crystal & space group & system & functional & remark & result \\
\hline
tetragonal Ag2MgSnTe4(110) slab & I-42m, tetragonal & - & ML-r2SCAN+rVV10 & - & specific surface energy 0.4 J/m2 \\
Ba2MgPtAu & C2/m & - & ML-r²SCAN & - & modulus of elasticity in shear 13 GPa \\
orthorhombic Sr14TiBe7Sb16 & Pmmn, orthorhombic & - & ML-r2SCAN+rVV10 & - & predicted Eg 0.1 eV \\
β-Al1.5In0.25Ga0.25O3/β-AlGaO3 on β-Ga2O3(−201) & - & - & an ML model of a dielectric-dependent hybrid + spin-orbit coupling & this method failed a lab check & VBO (β-Al1.5In0.25Ga0.25O3 relative to β-AlGaO3) 0.0 eV \\
orthorhombic Y3Zn2Sn7 & Cmmm, orthorhombic & - & ML-r²SCAN & - & predicted Eg 0.0 eV \\
In2MoO6 & P42/mnm & Ni on In's site & ML-r2SCAN with HSE06 band edges & further charges may be stable & acceptor ionization energy (0/-1) 1.4 eV \\
B12Fe84Mo4 glass & - & - & ML-r²SCAN & a learned potential made the glass & E_form 0.1 eV/atom \\
rhombohedral Co2HfSnO6 & R-3, rhombohedral & - & ML-r2SCAN+U & - & electron effective mass 0.4 m_e \\
triclinic BeSi32Hg7Ge24As16 & P-1, triclinic & - & ML-r2SCAN+rVV10 & - & predicted Eg 0.3 eV \\
Ta2VN5 & R-3 & - & ML-GGA-PBEsol & - & E_form -0.9 eV/atom \\
triclinic Hg2P2O7·2H2O & P-1, triclinic & La at the Hg position & ML-DD-RSH-CAM & further charges may be stable & donor level (+1/0) above Ev 4.7 eV \\
monoclinic BaCuCrF7 & C2/m, monoclinic & - & ML-HSE06 & - & high-frequency relative permittivity 2.4 \\
Li2HoMoO4(PO4) & Ibca & - & ML-r²SCAN & - & electron effective mass 5 m_e \\
stack of two NbBr2 monolayers & - & - & ML-r2SCAN+rVV10 & this method failed a lab check & separation energy per unit area 0.23 J/m2 \\
AsMo(SO4)2 & C2/m & - & ML-HSE06 & - & predicted Eg 3.2 eV \\
triclinic Cu2Ge2MoTe5 & P1, triclinic & - & ML-r2SCAN+rVV10 & - & modulus of elasticity in shear 25 GPa \\